Compound, Space group, Method, "Mean ε2 over 800–2500 nm (interband only, no Drude term)"
Cu6Mn3Se8O16, #12, ML-DFT-r2SCAN, 3.7